Rough figures, taken from calculations and perturbed at random

## low quartz (silica), C_O–Al_Si pair
approximate HSE06 results
remark: Al_Si–C_O(-3) has rearranged away from the named sites; Al_Si–C_O(-3) may not be converged
binding energy (positive if they attract) (Al_Si(-1) + C_O(-2) → Al_Si–C_O(-3)): -1.69 eV

## monoclinic HfO2 [P21/c], Ba on Hf's site next to Si on Hf's site
approximate HSE06 results
remark: some electrons of Si_Hf(-2) may be the host's own
binding energy (positive if they attract) (Fermi level at the conduction band's bottom): -0.39 eV

## ordered Hf₀.₅Zr₀.₅O₂ [#7], Al_Zr–Al_Hf pair, ordered alloy phase
approximate HSE06 results
binding energy (positive if they attract) (Al_Hf(-1) + Al_Zr(-1) → Al_Hf–Al_Zr(-2)): 0.35 eV

## wurtzite GaN [P63mc], Sc on Ga's site next to Sc on Ga's site
approximate HSE06 results
binding energy (positive if they attract) (between neutral defects): -0.28 eV

## diamond cubic silicon [#227], Zn_Si–S_Si pair
approximate HSE06 results
binding energy (positive if they attract) (Fermi level at mid-gap): 2.67 eV

## hafnon (hafnium silicate), Si_Hf–F_O pair
approximate HSE06 results
binding energy (positive if they attract) (F_O(+1) + Si_Hf(0) → F_O–Si_Hf(+1)): 1.07 eV

## 4H-silicon carbide, V_C–Sc_Si pair
approximate HSE06 results
binding energy (positive if they attract) (Sc_Si(-1) + v_C(-1) → Sc_Si–v_C(-2)): 2.27 eV

## wurtzite AlN [P63mc], Be on Al's site next to Be on Al's site
approximate HSE06 results
remark: the host may rearrange around Be_Al–Be_Al(+1)
binding energy (positive if they attract) (Be_Al(0) + Be_Al(0) + h⁺ → Be_Al–Be_Al(+1)): 1 eV

## zinc-blende CdTe [F-43m], Ag on Cd's site next to a vacancy of Cd
approximate HSE06 results
remark: Ag_Cd–v_Cd can rearrange into a lower defect
binding energy (positive if they attract) (Ag_Cd(-1) + v_Cd(0) → Ag_Cd–v_Cd(-1)): 0.39 eV

## beta-silicon nitride [#176], P_Si–C_N pair
approximate HSE06 results
binding energy (positive if they attract) (C_N(+1) + P_Si(+1) → C_N–P_Si(+2)): -0.5 eV

## rutile GeO2 [P42/mnm], Al on Ge's site next to Al on Ge's site
approximate HSE06 results
binding energy (positive if they attract) (between neutral defects): 0.17 eV

## zincblende gallium arsenide, Te_As–Mg_Ga pair
approximate HSE06 results
binding energy (positive if they attract) (Mg_Ga(-1) + Te_As(+1) → Mg_Ga–Te_As(0)): 0.57 eV

## c-indium oxide, Fᵢ–Hf_In pair
approximate HSE06 results
remark: Hf_In–F_i can rearrange into a lower defect; F_i can rearrange into a lower defect
binding energy (positive if they attract) (Hf_In(+1) + F_i(-1) → Hf_In–F_i(0)): 0.94 eV

## hexagonal boron nitride, N_B–Mg_B pair
approximate HSE06 results
binding energy (positive if they attract) (Mg_B(+1) + N_B(+1) → Mg_B–N_B(+2)): 0.78 eV

## cuprite cuprous oxide, Hᵢ–Cl_O pair
approximate HSE06 results
binding energy (positive if they attract) (between neutral defects): 1.42 eV

## alpha-alumina [#167], Si_Al–N_O pair
approximate HSE06 results
binding energy (positive if they attract) (N_O(+1) + Si_Al(+1) → N_O–Si_Al(+2)): 0 eV